Estimated by a model fitted to DFT

formula  theory  remark  interfacial work of separation [J/m^2]
TlSbTe2(10-14)/PbTe(100) stack  ML-estimated r2SCAN+rVV10  -  0.72
YPt3(100)/BaPd(010) stack  ML-estimated r2SCAN+rVV10  -  2.23
TbAs(100)/Mo3B2(100) stack  ML-estimated r2SCAN+rVV10  -  2.52
TiGa3(101)/VIr3(100) stack  ML-estimated r2SCAN+rVV10  -  4.68
AlAs(110)/Ba2CaWO6(110) stack  ML-estimated r2SCAN+rVV10  -  1.21
LaCuO3(01-12)/Cr5B3(001) stack  ML-estimated r2SCAN+rVV10  -  6.87
film of Cr(110) on tugarinovite-structured WO2(111)  ML-estimated r2SCAN+rVV10  this method has passed no lab check, and failed one on pairs that react  2.92
Ni(111) on Al-ended Ti2AlC(0001) (211 MAX structure)  ML-estimated r2SCAN+rVV10  this method has passed no lab check, and failed one on pairs that react  4.46
trigonal Si3N4(10-10)/KMgH3(110) stack  ML-estimated r2SCAN+rVV10  -  2.5
film of Cu3Au(111) on W-terminated tungsten carbide-structured WC(0001)  ML-estimated r2SCAN+rVV10  this method has passed no lab check, and failed one on pairs that react  3.96
K3AuO(100)/monoclinic HfZrO4(001) [ferroelectric hafnia (100)] stack  ML-estimated r2SCAN+rVV10  -  0.68
Pm-3m CoGa(110) on P-421c Pd4Se(110)  ML-estimated r2SCAN+rVV10  -  3.29
ZrB2(10-11)/Pb(111) stack  ML-estimated r2SCAN+rVV10  -  1.74
KTaO3(110)/CaS(100) stack  ML-estimated r2SCAN+rVV10  -  0.81
YPt3(110)/TaB(010) stack  ML-estimated r2SCAN+rVV10  -  5.3
Ga2Te5(100)/NaYS2(0001) stack  ML-estimated r2SCAN+rVV10  -  0.4
Li2PdO2(001)/SrH2(011) stack  ML-estimated r2SCAN+rVV10  -  0.88
V2C(110)/Sc2O3(110) stack  ML-estimated r2SCAN+rVV10  this method failed a lab check: work of separation  2.93
BeTe(110)/NiO(100) stack  ML-estimated r2SCAN+rVV10  -  0.57
MnAl(201)/Li(110) stack  ML-estimated r2SCAN+rVV10  -  1.89
Pbam Y4C5(010) on Fm-3m YH2(111)  ML-estimated r2SCAN+rVV10  -  2.38
Pnma TiSi(210) on Im-3m Ta(100)  ML-estimated r2SCAN+rVV10  -  3.62
P63/mmc Ti(10-11) on Pm-3n Nb3Ge(100)  ML-estimated r2SCAN+rVV10  -  4.32
Pmmn Cu3Al(001) on C2/c SnNb2O6(100)  ML-estimated r2SCAN+rVV10  this method failed a lab check: work of separation  0.73